Surrogate-model predictions

α-aluminium oxide (space group R-3c), chlorine–niobium defect pair (Cl(O)–Nb(Al)) by estimated HSE06 (remark: shallow levels aren't counted) → E_c − ε(+2/+1) 3.73 eV
3C-silicon carbide (space group F-43m), vacancy-assisted diffusion of substitutional hafnium on silicon sites, singly negative by estimated r²SCAN → migration barrier 4.12 eV
HfO2 (space group Pca21), P migration by the interstitial mechanism, polar orthorhombic, charge -3 by estimated r²SCAN → migration barrier 1.25 eV